ML-DFT-r2SCAN gives Ti3AlN (titanium aluminum nitride) (#63) a ΔEf of -1.09 eV/atom. ML-r2SCAN+rVV10 predicts that Al4 Cs2 I1 Sb3 Te2 (#115) has a shear modulus μ of 19.7 GPa.